Estimates, from a fitted model

# ML-estimated compression modulus [GPa]
PdBrO 36.5
EuCd$_{2}$Bi$_{2}$ 36.7
Nb$_{0.9465}$Re$_{0.0535}$ 183
RbGaP$_{2}$O$_{7}$ 56
MnMoZr 169
Ce$_{0.6}$Eu$_{0.4}$ 15.2
Sr$_{3}$Sc$_{2}$O$_{6}$ 112
HSe2Tb0.8Yb0.2 49.3
Zr4GeC3 181
Cr$_{2}$CdTe$_{4}$ (Fd-3m) 59
Sr$_{14}$In$_{8}$Ge$_{3}$ 30.8
Na$_{2}$Cd$_{3}$S$_{4}$ 38.2
MgSb 42.1
Cu$_{10}$Y$_{11}$ (I4/mmm) 70
Hf0.98Zr0.02B2O5 220
Zn(BrO$_{3}$)$_{2}$ 20.8